{"compound": "Ac2 O2 Si6 Te1 Zr9", "space_group": "#216", "method": "ML-DFT (r2SCAN)", "imaginary dielectric function ε2 (interband only) at 3 eV": 14.2}
{"compound": "Y7Rh2S2", "space_group": "Imm2", "method": "ML-DFT (r2SCAN)", "imaginary dielectric function ε2 (interband only) at 3 eV": 9.0}
{"compound": "Al2 Ir1 Mn1", "space_group": "#139", "method": "ML-DFT (r2SCAN)", "imaginary dielectric function ε2 (interband only) at 3 eV": 14.7}
{"compound": "Co2 In1 La8", "space_group": "#12", "method": "ML-DFT (r2SCAN)", "imaginary dielectric function ε2 (interband only) at 3 eV": 12.7}
{"compound": "Hf1 Ni2 Ru5 Zr2", "space_group": "#127", "method": "ML-DFT (r2SCAN)", "imaginary dielectric function ε2 (interband only) at 3 eV": 23.4}
{"compound": "Mg2Be17", "space_group": "R-3m", "method": "ML-DFT (r2SCAN)", "imaginary dielectric function ε2 (interband only) at 3 eV": 14.5}
{"compound": "ScAg3Al2", "space_group": "P63/mmc", "method": "ML-DFT (r2SCAN)", "imaginary dielectric function ε2 (interband only) at 3 eV": 12.7}
{"compound": "Pd4 Sn2 Zr3", "space_group": "#12", "method": "ML-DFT (r2SCAN)", "imaginary dielectric function ε2 (interband only) at 3 eV": 15.0}
{"compound": "Sc2GaAl", "space_group": "P4/mmm", "method": "ML-DFT (r2SCAN)", "imaginary dielectric function ε2 (interband only) at 3 eV": 14.9}
{"compound": "B6 Hf2 W1", "space_group": "#191", "method": "ML-DFT (r2SCAN)", "imaginary dielectric function ε2 (interband only) at 3 eV": 11.4}
{"compound": "Sr5ZnCu2Pd6", "space_group": "R3m", "method": "ML-DFT (r2SCAN)", "imaginary dielectric function ε2 (interband only) at 3 eV": 8.6}
{"compound": "Sb(CaSe4)2", "space_group": "P-3m1", "method": "ML-r2SCAN+rVV10", "imaginary dielectric function ε2 (interband only) at 3 eV": 7.13}
{"compound": "NaAuIn2", "space_group": "Cmcm", "method": "ML-DFT (r2SCAN)", "imaginary dielectric function ε2 (interband only) at 3 eV": 12.2}
{"compound": "Cu4 La1 Mg1 W2", "space_group": "#166", "method": "ML-DFT (r2SCAN)", "imaginary dielectric function ε2 (interband only) at 3 eV": 13.1}
{"compound": "HoAlB4", "space_group": "Pbam", "method": "ML-DFT (r2SCAN)", "imaginary dielectric function ε2 (interband only) at 3 eV": 10.8}
{"compound": "C1 Pt2 Ti2", "space_group": "#51", "method": "ML-DFT (r2SCAN)", "imaginary dielectric function ε2 (interband only) at 3 eV": 17.6}
{"compound": "Mg3 Rh2 Y3 Zn1", "space_group": "#189", "method": "ML-DFT (r2SCAN)", "imaginary dielectric function ε2 (interband only) at 3 eV": 11.3}
{"compound": "Ca4Zn8Ga10Sn6Rh", "space_group": "Pm", "method": "ML-DFT (r2SCAN)", "imaginary dielectric function ε2 (interband only) at 3 eV": 17.3}
{"compound": "Pt3Ga2Si", "space_group": "P2/m", "method": "ML-DFT (r2SCAN)", "imaginary dielectric function ε2 (interband only) at 3 eV": 13.5}
{"compound": "B6 Ga12 Y1", "space_group": "#166", "method": "ML-DFT (r2SCAN)", "imaginary dielectric function ε2 (interband only) at 3 eV": 18.3}
{"compound": "Al4 Ga4 Mg1", "space_group": "#139", "method": "ML-DFT (r2SCAN)", "imaginary dielectric function ε2 (interband only) at 3 eV": 6.08}
{"compound": "Al1 Cu1 Y2", "space_group": "#123", "method": "ML-DFT (r2SCAN)", "imaginary dielectric function ε2 (interband only) at 3 eV": 12.8}
{"compound": "Y2Co2GeSiC", "space_group": "Cm", "method": "ML-DFT (r2SCAN)", "imaginary dielectric function ε2 (interband only) at 3 eV": 11.7}
{"compound": "Si2 Sn5 Sr4", "space_group": "#10", "method": "ML-DFT (r2SCAN)", "imaginary dielectric function ε2 (interband only) at 3 eV": 12.6}